Machine-learning estimates, not calculations

With ML-HSE06, we obtain for Re migration by the vacancy mechanism in Al2O3 [C2/m] (θ-phase, on Al's site, paired with a vacancy of Al, charge +1) a migration barrier of 3.13 eV.
Calculations on a Sn–Na defect pair (Sn_Mg–Na_i) in B1 magnesium oxide with ML-HSE06 (remark: shallow levels aren't counted) yield a (3+/+) CTL above the VBM of 4.04 eV.
With surrogate HSE06, we obtain for a C–Fe defect pair (C_O–Fe_Hf) in ordered Hf0.5Zr0.5O2 [Pc] (an ordered alloy) (remark: shallow levels aren't counted) a (4+/2+) CTL below the CBM of 3 eV.
Calculations on a Bi–Be defect pair (Bi_Si–Be_i) in diamond cubic silicon with estimated HSE06 yield a complex binding energy ((Bi_Si-Be_i)• formed from Bi_Si• + Be_i×, positive if bound) of 0.5 eV.